cubic Li2Te(111)/cubic Ca(111) interface
functional: ML-r2SCAN+rVV10
remark: this method failed a lab check
work of separation W_sep: 0.62 J m⁻²

CsCl-type TiTc(100)/monoclinic ScAl3N4(010) [wurtzite (11-20)] interface
functional: ML-r2SCAN+rVV10
remark: this method failed a lab check
work of separation W_sep: 2.96 J m⁻²

cubic ScSe(100)/cubic ZnGa2O4(110) interface
functional: ML-r2SCAN+rVV10
remark: this method failed a lab check
work of separation W_sep: 1.89 J m⁻²

cubic Laves phase ZrW2(100)/rhombohedral Ti2O3(01-12) interface
functional: ML-r2SCAN+rVV10
remark: this method failed a lab check
work of separation W_sep: 3.06 J m⁻²

tetragonal BAsO4(100)/cubic InP(100) interface
functional: ML-r2SCAN+rVV10
remark: this method failed a lab check
work of separation W_sep: 0.97 J m⁻²

P6/mmm ThNi2(10-10) on Pm-3m TmAu(110), fit 3
functional: ML-r2SCAN+rVV10
remark: this method failed a lab check
work of separation W_sep: 3.55 J m⁻²

F-43m SiC(111)B on I-42d AgGaS2(101)
functional: ML-r2SCAN+rVV10
remark: this method failed a lab check
work of separation W_sep: 1.96 J m⁻²

loellingite FeAs2(101)/cubic SrF2(110) interface
functional: ML-r2SCAN+rVV10
remark: this method failed a lab check
work of separation W_sep: 0.46 J m⁻²

pyrite CuS2(110)/cubic ZnSe(110) interface
functional: ML-r2SCAN+rVV10
remark: this method failed a lab check
work of separation W_sep: 0.58 J m⁻²

rhombohedral RhF3(11-20)/cubic TiIr3(111) interface
functional: ML-r2SCAN+rVV10
remark: this method failed a lab check
work of separation W_sep: 3.15 J m⁻²

orthorhombic Na2S5(110)/rhombohedral RbErS2(10-11) interface, fit 3
functional: ML-r2SCAN+rVV10
remark: this method failed a lab check
work of separation W_sep: 0.42 J m⁻²

P-AuBr(001)/monoclinic MgGeO3(110) interface
functional: ML-r2SCAN+rVV10
remark: this method failed a lab check
work of separation W_sep: 0.25 J m⁻²

monoclinic TiO(20-1)/3R-CuCrO2(1-102) interface
functional: ML-r2SCAN+rVV10
remark: this method failed a lab check
work of separation W_sep: 2.37 J m⁻²

Fm-3m Al(111) on Pm-3m MgAg(110)
functional: ML-r2SCAN+rVV10
remark: this method failed a lab check
work of separation W_sep: 1.73 J m⁻²

cubic BaSnO3(110)/hexagonal SrCuAs(10-12) interface
functional: ML-r2SCAN+rVV10
remark: this method failed a lab check
work of separation W_sep: 1.67 J m⁻²

cubic ScPt(111)/D0a Cu3Al(100) interface, fit 3
functional: ML-r2SCAN+rVV10
remark: this method failed a lab check
work of separation W_sep: 2.88 J m⁻²

hexagonal VB2(10-12)/half-Heusler NdPdBi(110) interface
functional: ML-r2SCAN+rVV10
remark: this method failed a lab check
work of separation W_sep: 2.53 J m⁻²

orthorhombic CaCl2(100)/rhombohedral Bi2Te3(0001) interface
functional: ML-r2SCAN+rVV10
remark: this method failed a lab check
work of separation W_sep: 0.12 J m⁻²

cubic SrCl2(110)/orthorhombic Sb2Se3(100) interface, fit 2
functional: ML-r2SCAN+rVV10
remark: this method failed a lab check
work of separation W_sep: 0.24 J m⁻²

P-3m1 TiTe2(0001) on I-42d CuGaSe2(101)
functional: ML-r2SCAN+rVV10
remark: this method failed a lab check
work of separation W_sep: 0.23 J m⁻²

cubic ScB12(111)/orthorhombic AlGaN2(010) [wurtzite (10-10)] interface
functional: ML-r2SCAN+rVV10
remark: this method failed a lab check
work of separation W_sep: 3.18 J m⁻²

Fm-3m TaN(100) on C2/m Ga2O3(100)
functional: ML-r2SCAN+rVV10
remark: this method failed a lab check
work of separation W_sep: 1.71 J m⁻²

hexagonal Mg(10-10)/rhombohedral CdCN2(01-12) interface
functional: ML-r2SCAN+rVV10
remark: this method failed a lab check
work of separation W_sep: 1.07 J m⁻²

Pnnm CuSe2(101) on Fm-3m Ir2P(110)
functional: ML-r2SCAN+rVV10
remark: this method failed a lab check
work of separation W_sep: 2.06 J m⁻²

Co2Si-type Ni2Ge(100)/2H delafossite AgAlO2(11-20) interface
functional: ML-r2SCAN+rVV10
remark: this method failed a lab check
work of separation W_sep: 1.81 J m⁻²

cubic CoSi(110)/cuprite Cu2O(110) interface, fit 2
functional: ML-r2SCAN+rVV10
remark: this method failed a lab check
work of separation W_sep: 2.22 J m⁻²

Pm-3m YZn(100) on P63/mmc WSe2(0001)
functional: ML-r2SCAN+rVV10
remark: this method failed a lab check
work of separation W_sep: 1.21 J m⁻²

R-3m Bi(0001) on Fm-3m Co2FeSi(110)
functional: ML-r2SCAN+rVV10
remark: this method failed a lab check
work of separation W_sep: 1.35 J m⁻²

hexagonal Hf2S(0001)/cubic GaP(110) interface
functional: ML-r2SCAN+rVV10
remark: this method failed a lab check
work of separation W_sep: 3.11 J m⁻²

cotunnite-type BaH2(100)/trigonal Te(10-10) interface
functional: ML-r2SCAN+rVV10
remark: this method failed a lab check
work of separation W_sep: 0.58 J m⁻²

layered hexagonal MgMoN2(0001)/high-temperature BaSiO3(001) interface
functional: ML-r2SCAN+rVV10
remark: this method failed a lab check
work of separation W_sep: 1.65 J m⁻²

cubic ZnSe(110)/cubic BaO(100) interface
functional: ML-r2SCAN+rVV10
remark: this method failed a lab check
work of separation W_sep: 0.47 J m⁻²